{"formula": "monoclinic Cs5Rb10Tl3Ag2Cl20 (010)", "sg": "C2/c", "xc": "ML-r2SCAN+rVV10", "ionization potential [eV]": 5.07}
{"formula": "tetragonal lithium beryllium vanadium nitride (LiBe4V3N8)", "sg": "P-4", "case": "(100) face", "xc": "ML-DFT (r2SCAN)", "ionization potential [eV]": 5.15}
{"formula": "tetragonal GaGeRuO6 (110)", "sg": "P42nm", "xc": "ML-r2SCAN+rVV10", "ionization potential [eV]": 7.18}
{"formula": "BaNb2O4", "sg": "Pbcn", "case": "(001) surface", "xc": "ML-DFT (r2SCAN)", "ionization potential [eV]": 2.12}
{"formula": "ZnP", "sg": "Pbca", "case": "(100) surface", "xc": "ML-DFT (r2SCAN)", "ionization potential [eV]": 4.98}
{"formula": "triclinic niobium molybdenum oxide (Nb2Mo2O11)", "sg": "P-1", "case": "(010) face", "xc": "ML-r2SCAN+U", "ionization potential [eV]": 8.23}
{"formula": "monoclinic magnesium nickel oxide (MgNi4O5)", "sg": "C2/m", "case": "(201) face", "xc": "ML-r2SCAN+U", "ionization potential [eV]": 5.07}
{"formula": "triclinic TaTe4I (101)", "sg": "P-1", "xc": "ML-r2SCAN+D4", "ionization potential [eV]": 5.11}
{"formula": "cubic samarium lutetium oxide (SmLu3O6)", "sg": "Ia-3", "case": "(110) face", "xc": "ML-DFT (r2SCAN)", "remark": "4f levels left out", "ionization potential [eV]": 4.87}
{"formula": "cubic H6O(SO4)2 (111)", "sg": "Fm-3m", "xc": "ML-r2SCAN+rVV10", "ionization potential [eV]": 8.21}
{"formula": "monoclinic K6SrSi4O12 (112)", "sg": "C2/m", "xc": "ML-DFT (r2SCAN)", "ionization potential [eV]": 4.01}
{"formula": "orthorhombic rubidium cadmium germanide (Rb2CdGe)", "sg": "Cmcm", "case": "(100) face", "xc": "ML-DFT (r2SCAN)", "ionization potential [eV]": 1.55}
{"formula": "orthorhombic AgCu2PS4 (011)", "sg": "Pmn21", "xc": "ML-DFT (r2SCAN)", "ionization potential [eV]": 5.16}
{"formula": "cubic potassium lanthanum selenide (K3LaSe3)", "sg": "P213", "case": "(100) face", "xc": "ML-r2SCAN+rVV10", "ionization potential [eV]": 3.92}
{"formula": "AgCd4P11", "sg": "F-43m", "case": "(110) surface", "xc": "ML-r2SCAN+rVV10", "ionization potential [eV]": 5.02}
{"formula": "Ga4GeSiTe2", "sg": "I-42m", "case": "(101) surface", "xc": "ML-r2SCAN+rVV10", "ionization potential [eV]": 4.94}